Neural-network predictions for materials that may not exist:

We ran ML-r2SCAN, quasi-harmonic to first order on Hf2 Li1 N3 (Cmcm, No. 63) and found that its r²SCAN orientation-averaged coefficient of linear thermal expansion at room temperature is 6.9 10⁻⁶/K.
We ran ML-r²SCAN on La4Ni8B4PdRu7 (Cmm2) and found that its average linear thermal expansivity at room temperature is 9.0 10⁻⁶/K.
When Bi2 Dy6 Ru1 (P-62m, No. 189) is calculated with ML-r2SCAN, quasi-harmonic to first order, the r²SCAN orientation-averaged coefficient of linear thermal expansion at room temperature is 12.5 10⁻⁶/K.
We ran ML-r2SCAN, quasi-harmonic to first order on Ba4 Ga1 Ir1 (C2/c, No. 15) and found that its r²SCAN orientation-averaged coefficient of linear thermal expansion at room temperature is 18.4 10⁻⁶/K.
We ran ML-r²SCAN on As2 Cr1 Sn1 Sr1 (C2/m, No. 12) and found that its average linear thermal expansivity at room temperature is 15.0 10⁻⁶/K.
When ScNiSb (Pnma) is calculated with ML-r²SCAN, the average linear thermal expansivity at room temperature is 12.6 10⁻⁶/K.
When B2 Co2 Tb1 (I4/mmm, No. 139) is calculated with ML-r²SCAN, the average linear thermal expansivity at room temperature is 7.4 10⁻⁶/K.
We ran ML-r2SCAN+rVV10 on GST124 (R-3m, No. 166) and found that its average linear thermal expansivity at room temperature is 18.4 10⁻⁶/K.